README: all listed values are machine-learned estimates of what the stated method would give and should not be cited as calculations or measurements. Some random noise has been added.

System: antimony on a host lattice site at an interface site in the ZrSi₂/SiGe (110) stack (remark: an idealized interface); functional: estimated r2SCAN meta-GGA; dopant segregation energy (best interface site relative to the semiconductor interior, negative if the interface is preferred): about -1.4 eV.
Estimated HSE06 hybrid DFT | the boron interstitial trapped by a dopant-vacancy complex of composition GeV in diamond cubic Si | interstitial binding energy (relative to the existing neutral cluster and a distant neutral interstitial, positive if bound) | 7.18 eV
Estimated interfacial segregation energy for tungsten at an interstitial site at an interface site in the Au (fcc)/Si (110) stack (remark: an idealized interface) (estimated r2SCAN meta-GGA): -1.7 eV.
With estimated r2SCAN meta-GGA, the segregation energy (energy change on moving the dopant from inside the semiconductor to its most stable interface site) for an interface between ZrGe (FeB type) and Si (001) containing an extra scandium atom between lattice sites (remark: an idealized interface) is about -3.7 eV.
Estimated HSE06 hybrid DFT puts the neutral binding energy (referenced to the two isolated neutral defects, positive if pairing is favoured) for a complex of the iron-on-Mo substitution and an added carbon atom on top of the layer at nearest-neighbour separation in ML MoSe₂ at 2.09 eV.
This section concerns Ti (0001)/NbO (110) with 0.40 ML of chlorine between film and substrate (remark: not checked against measurements), whose film-substrate work of separation (including relaxation, with the impurity remaining on the surface where it is more stable) in estimated r2SCAN meta-GGA is 1.8 J/m^2.
Within estimated HSE06 hybrid DFT, the binding energy (positive if they attract) (between neutral defects) for Sn on Al's site next to interstitial vanadium in α-Al2O3 (R-3c) comes to 0.2 eV.
The short answer is that the estimated r2SCAN meta-GGA bulk-to-interface segregation energy for Pd₂Ge (Fe2P type) on Si (111) with a single antimony atom replacing Si at the interface (remark: an idealized interface) is -0.5 eV.
For diamond cubic Si (Fd-3m) containing an interstitial aluminum atom attached to a vacant site bordered by two N in substitutional positions (remark: all defects neutral), estimated HSE06 hybrid DFT gives the binding energy of the added interstitial as about 4.3 eV.
For the bromine–sodium complex (Br_O–Na_Si) in alpha-quartz SiO2, the pair binding energy (neutral pair from neutral constituents, > 0 is attractive) at the estimated HSE06 hybrid DFT level of theory is about 7.9 eV.
For the relaxed interfacial work of separation of CoAl (110) deposited over 4.7e14 hydrogen atoms per square centimetre on Hf-terminated HfB₂ (0001) (remark: this method has passed no lab check, and failed one on pairs that react), estimated r2SCAN+rVV10 yields 3.5 J/m^2.
With exchange and correlation described by estimated HSE06 hybrid DFT, the association energy (neutral pair from neutral constituents, positive if bound) for Br on As's site next to Na on Ga's site in zinc-blende GaAs (F-43m) is 2.7 eV.
At the estimated r2SCAN+rVV10 level, the relaxed separation work for Sn (100) on Li₂O (111) with phosphorus impurities at 5.1e14 cm⁻² between them (remark: this method failed a lab check: a work of adhesion's change between two substrates) is 0.51 J/m^2.
For a system consisting of an interface between IrO₂ (rutile type) and Si (111) containing indium at a site normally held by Si (remark: an idealized interface), the estimated r2SCAN meta-GGA energy of segregation (dopant at the optimal interface site minus dopant in the semiconductor) is about -2.3 eV.
The estimated HSE06 hybrid DFT data give the pairing energy (positive = bound) for neutral pair from neutral constituents for the Hf-Mo pair (Hf_Ge–Mo_i) in diamond-cubic germanium (Fd-3m, no. 227) as about 1.8 eV.
Question: For an interstitial lithium atom at the buried interface of Zr₂Si-covered Si (111) (remark: an idealized interface), what is the segregation energy (dopant energy at the best interface site minus that inside the semiconductor) in estimated r2SCAN meta-GGA? Answer: 0.0 eV.
